Surrogate-model predictions

AlN (space group P63mc), Mo migration by the interstitial mechanism, wurtzite, charge +1 | ML-r2SCAN | migration barrier: 2.07 eV
4H-SiC, complex of an Al atom occupying a Si site and interstitial F | ML-HSE06 | E_B (neutral): 2.75 eV
α-Al2O3, C on Al's site next to S on O's site | ML-estimated HSE06 (remark: shallow levels aren't counted) | ε(-3/-5) above the valence band maximum: 7.41 eV
monoclinic HfO2 (space group P21/c), Lu on Hf's site next to Na on Hf's site | ML-predicted HSE06 (remark: shallow levels aren't counted) | energy of the 0/-1 transition above the valence band top: 0.87 eV
alpha-quartz SiO2, extra, interstitial Cu atom next to an extra, interstitial Li atom | surrogate HSE06 (remark: shallow levels aren't counted) | ε(0/-2) above the valence band maximum: 7.76 eV
monoclinic ZrO2, Ni at a site normally held by Zr immediately neighbouring Sc occupying one Zr site | ML-predicted HSE06 | energy gain upon Ni_Zr(0) + Sc_Zr(-1) → Ni_Zr–Sc_Zr(-1): 0.17 eV
wurtzite GaN (space group P63mc), interstitial Be next to interstitial Ni | estimated HSE06 | binding energy with the Fermi level at mid-gap: 0 eV
hexagonal BN, substitutional Cl on the N site immediately neighbouring O at a site normally held by N | estimated HSE06 | defect-pair binding energy for Cl_N(+2) + O_N(+1) → Cl_N–O_N(+3): -1.92 eV
diamond, one Mg atom in place of a host C atom and the N_i defect side by side | surrogate HSE06 | binding energy (positive if they attract) (Mg_C(0) + N_i(+1) → Mg_C–N_i(+1)): 4.59 eV